A fitted model's guesses for possibly hypothetical materials.

## P4/n SrBr2(001) on F-43m SiGe(110)
ML-r2SCAN+rVV10 with HSE06 band edges results
VBM of SrBr2 relative to SiGe: -2.9 eV

## Ga2CuV (P4/mmm, no. 123)
ML-r2SCAN results
ωp: 3.7 eV

## crystalline Rh3Ru/Al2O3 interface
ML-r2SCAN results
remark: a learned potential made the glass; this method failed a lab check
Φm,eff: 5.1 eV

## YPt2 on 4H-SiC(000-1)
ML-r2SCAN results
interfacial energy: 1.1 J/m2

## RbAgUS3 (Cmcm)
ML-HSE06 results
estimated electronic band gap: 2.3 eV

## Y3Ca3Sb2TeSe3 (Immm, no. 71), (121) face
ML-PBEsol results
surface energy: 0.5 J/m2

## CdCu2SiP4 (Pc, no. 7), (010) face
ML-r2SCAN results
surface energy: 0.7 J/m2

## Tl4Na3KCl16 (P-1, no. 2), neutral vacancy on the Tl sublattice, Tl-rich
ML-r2SCAN+rVV10 results
formation enthalpy: 4.3 eV